{"compound": "amorphous Ta₄H (density 2.230 g/cm³)", "method": "ML-r2SCAN+rVV10", "remark": "a learned potential made the glass", "tensile modulus [GPa]": 165}
{"compound": "amorphous titanium-indium-tellurium (28 at.% Ti, 17 at.% In and 55 at.% Te)", "method": "ML-r2SCAN+rVV10", "remark": "a learned potential made the glass", "tensile modulus [GPa]": 34.4}